These calculated values have been blurred a little, so none is exact

According to approximate HSE, N on S's site next to Ti on Mo's site in 2H-MoS2 (space group P63/mmc) has a trap level E_t − E_v (−1/−2) of 0.76 eV.
At the approximate HSE level, a defect pair of a Hf monovacancy and W incorporated on the Hf sublattice in m-hafnium oxide (remark: W_Hf–v_Hf(-4) may not be converged; W_Hf–v_Hf can rearrange into a lower defect) shows a trap level E_t − E_v (−3/−4) of 4.8 eV.
According to approximate HSE, a defect pair of Ni in an interstitial position and Sn at a substitutional site in silicon (remark: Sn_Si–Ni_i(0) is lower with its parts further apart) has a trap level E_t − E_v (+1/0) of 0.16 eV.
According to approximate HSE, B on N's site next to Si on B's site in h-BN (space group P63/mmc) has a trap level E_t − E_v (0/−1) of 3 eV.
At the approximate HSE level, a defect pair of Mg incorporated on the Al sublattice and Be incorporated on the Al sublattice in aluminum nitride shows a trap level E_t − E_v (+1/0) of 0 eV.
According to approximate HSE, a defect pair of the N self-interstitial and Sc incorporated on the Ga sublattice in gallium nitride has a trap level E_t − E_v (+1/0) of 1.49 eV.
According to approximate HSE, a defect pair of H in an interstitial position and Cl incorporated on the O sublattice in monoclinic zirconia (space group No. 14) has a trap level E_t − E_v (0/−1) of 4.71 eV.
At the approximate HSE level, a defect pair of Sn incorporated on the Si sublattice and Al incorporated on the Si sublattice in low quartz (silica) shows a trap level E_t − E_v (+1/0) of -0.1 eV.
At the approximate HSE level, a defect pair of Be incorporated on the Si sublattice and Al incorporated on the Si sublattice in 4H-silicon carbide shows a trap level E_t − E_v (0/−1) of 0.31 eV.
According to approximate HSE, a defect pair of La incorporated on the Hf sublattice and C incorporated on the O sublattice in ordered Hf0.5Zr0.5O2 (space group No. 7) (an ordered alloy) (remark: the host may rearrange around C_O–La_Hf(+5); C_O–La_Hf(+5) may not be converged) has a trap level E_t − E_v (+5/+1) of 3.01 eV.
At the approximate HSE level, a defect pair of Fe incorporated on the Ga sublattice and F incorporated on the O sublattice in monoclinic gallium oxide shows a trap level E_t − E_v (+1/0) of 2.83 eV.
At the approximate HSE level, F on O's site next to a vacancy of N in Si2N2O (space group Cmc21) (remark: F_O–v_N(+4) may not be converged; F_O–v_N can rearrange into a lower defect; at or just beyond a band edge in HSE06) shows a trap level E_t − E_v (+4/+2) of 0.25 eV.
At the approximate HSE level, a defect pair of an Al monovacancy and Si incorporated on the Al sublattice in theta-alumina (remark: the host may rearrange around Si_Al–v_Al(-1)) shows a trap level E_t − E_v (−1/−2) of 1.89 eV.
At the approximate HSE level, a defect pair of H in an interstitial position and C incorporated on the Si sublattice in β-silicon nitride (space group No. 176) shows a trap level E_t − E_v (+1/−1) of 2.84 eV.
According to approximate HSE, a defect pair of N at a substitutional site and Be at a substitutional site in carbon (space group No. 227) has a trap level E_t − E_v (0/−1) of 1.14 eV.
At the approximate HSE level, an arsenic–aluminum divacancy in aluminum arsenide shows a trap level E_t − E_v (+2/+1) of 0.23 eV.